Estimates, from a fitted model

For each compound: ML-estimated band gap [electron volts]; ML-estimated linear expansion coefficient [ppm/°C]; ML-estimated Debye temperature [K]; ML-estimated enthalpy of formation [eV per atom]
Li$_2$SiS$_4$Pb | 2.65 15 270 -1.06
Sr3Zn3Te2MoO12 | 3.50 13 320 -2.16
S0.8O0.2Br | 2.68 36 120 -0.27
BaGd$_2$S$_4$ | 2.85 12 260 -2.40
CaYbPrO4 | 4.10 10 410 -3.62
KNa1.95Ag0.05FeO3 | 2.29 20 360 -1.72
LiGa0.25In0.75Te2 | 1.77 10 180 -0.70
KBaAsS$_4$ | 2.93 23 200 -1.21
SiNiO$_3$ | 4.65 10 660 -2.38
Al$_{0.08}$Ga$_{0.92}$AgTe$_2$ | 1.37 8 180 -0.33
MgGeBi$_2$S$_4$ | 1.09 13 210 -0.67
CsPrZnS$_3$ | 3.20 20 210 -1.77
VAl(SeO$_4$)$_2$ | 2.80 13 410 -1.83
ZnP$_2$SeO$_7$ | 5.06 14 390 -1.96
Sr2ZnO1.98Pt0.02Cu2S2 | 2.61 15 310 -1.72
Sb$_4$SnSe$_7$ | 0.74 17 190 -0.30
SrZn$_2$V$_2$S$_8$ | 1.59 13 270 -1.11
Cd0.89Hg0.11Se | 1.29 3.6 180 -0.67
BeAg2GeS4 | 2.89 7.2 290 -0.53
Li2TeF6 (Fm-3m) | 5.60 30 340 -2.60
Mo$_4$S$_7$ | 1.60 9 320 -0.94
TbV$_2$La$_{0.04}$Bi$_{0.96}$O$_8$ | 2.61 6.0 350 -2.58
GdFe$_{0.08}$Ru$_{0.92}$O$_4$ | 0.81 7.2 420 -2.32
Ba2DyAlSe5 (Cmc21) | 2.53 13 220 -1.96